Values estimated by a neural network for materials that may not exist (not simulated directly)

We ran ML-r2SCAN+U shifted to the HSE06 gap on GaHf2UO8 (space group Pmmm) and found that its birefringence at long wavelengths is 0.132. We ran ML-r2SCAN shifted to the HSE06 gap on tetragonal F₇K₃Pb₂ (space group I4/mmm) and found that its birefringence at long wavelengths is 0.0121. When tetragonal O₄RbTlU (space group I4mm) is calculated with ML-r2SCAN shifted to the HSE06 gap, the birefringence at long wavelengths is 0.030. We ran ML-r2SCAN+rVV10 shifted to the HSE06 gap on triclinic OS₂ (space group P1) and found that its birefringence at long wavelengths is 0.48. When orthorhombic CaCrF₅ (space group P2₁2₁2₁) is calculated with ML-r2SCAN+U shifted to the HSE06 gap, the birefringence at long wavelengths is 0.0144. When orthorhombic Ag₂SSc₂Te₃ (space group Cmmm) is calculated with ML-r2SCAN+rVV10 shifted to the HSE06 gap, the birefringence at long wavelengths is 0.179. We ran ML-r2SCAN+U shifted to the HSE06 gap on Mn2Cr3O8 (space group C2/m) and found that its birefringence at long wavelengths is 0.219. When monoclinic Au₁₂FH₉OSe₂ (space group P2₁) is calculated with ML-r2SCAN+rVV10 shifted to the HSE06 gap, the birefringence at long wavelengths is 0.163. We ran ML-r2SCAN shifted to the HSE06 gap on CaAlZn3Ge3N7 (space group P21/c) and found that its birefringence at long wavelengths is 0.049. We ran ML-r2SCAN+rVV10 shifted to the HSE06 gap on triclinic C₈H₆ClSn (space group P1) and found that its birefringence at long wavelengths is 0.147. When monoclinic As₄FeHO₁₄Sr₂ (space group P2₁) is calculated with ML-r2SCAN+U shifted to the HSE06 gap, the birefringence at long wavelengths is 0.032. When tetragonal BiNaO₆Ti₂ (space group I4mm) is calculated with ML-r2SCAN+U shifted to the HSE06 gap, the birefringence at long wavelengths is 0.053. When hexagonal Lu₉Na₃O₁₇V₂ (space group P6₃/mmc) is calculated with ML-r2SCAN+U+rVV10 shifted to the HSE06 gap, the birefringence at long wavelengths is 0.047. When Ba2YMoO6 (space group P21/c) is calculated with ML-r2SCAN+U shifted to the HSE06 gap, the birefringence at long wavelengths is 0.062. We ran ML-r2SCAN shifted to the HSE06 gap on YLa2RhO6 (space group P21/c) and found that its birefringence at long wavelengths is 0.032. We ran ML-r2SCAN+rVV10 shifted to the HSE06 gap on Sc4Co5SbAtSe2O16 (space group P-1) and found that its birefringence at long wavelengths is 0.104. When BaGe(TeO4)2 (space group R-3m) is calculated with ML-r2SCAN shifted to the HSE06 gap, the birefringence at long wavelengths is 0.082. When hexagonal HOSc (space group P-6m2) is calculated with ML-r2SCAN shifted to the HSE06 gap, the birefringence at long wavelengths is 0.078. We ran ML-r2SCAN shifted to the HSE06 gap on orthorhombic O₄SnTi (space group Cmmm) and found that its birefringence at long wavelengths is 0.170. When triclinic F₈GeLiNbSn (space group P-1) is calculated with ML-r2SCAN+U+rVV10 shifted to the HSE06 gap, the birefringence at long wavelengths is 0.077. When tetragonal AlGdO₈P₂ (space group I-4m2) is calculated with ML-r2SCAN shifted to the HSE06 gap, the birefringence at long wavelengths is 0.045. When SmCuTeS (space group Pbca) is calculated with ML-r2SCAN shifted to the HSE06 gap, the birefringence at long wavelengths is 0.162. We ran ML-r2SCAN shifted to the HSE06 gap on monoclinic Ag₂As₂S₃Se (space group C2) and found that its birefringence at long wavelengths is 0.35. When triclinic Li₄O₇Sb₂ (space group P-1) is calculated with ML-r2SCAN shifted to the HSE06 gap, the birefringence at long wavelengths is 0.034. We ran ML-r2SCAN shifted to the HSE06 gap on monoclinic CsLi₆NaO₈Si₂ (space group C2/m) and found that its birefringence at long wavelengths is 0.0134. When B5As3S3 (space group Pmm2) is calculated with ML-r2SCAN+rVV10 shifted to the HSE06 gap, the birefringence at long wavelengths is 0.070. When Hf3Tl6I4Br6Cl8 (space group P21) is calculated with ML-r2SCAN+rVV10 shifted to the HSE06 gap, the birefringence at long wavelengths is 0.037. We ran ML-r2SCAN+rVV10 shifted to the HSE06 gap on orthorhombic AlLiRb₂Sb₂ (space group Ibam) and found that its birefringence at long wavelengths is 0.182. When C2H10Cl2As2Tb (space group P21) is calculated with ML-r2SCAN+rVV10 shifted to the HSE06 gap, the birefringence at long wavelengths is 0.055. When orthorhombic CdH₆KY (space group Cmcm) is calculated with ML-r2SCAN+rVV10 shifted to the HSE06 gap, the birefringence at long wavelengths is 0.091. When CeOCl5 (space group Pna21) is calculated with ML-r2SCAN+rVV10 shifted to the HSE06 gap, the birefringence at long wavelengths is 0.187. We ran ML-r2SCAN+rVV10 shifted to the HSE06 gap on triclinic C₈H₁₀I₂N₆Zn (space group P-1) and found that its birefringence at long wavelengths is 0.193.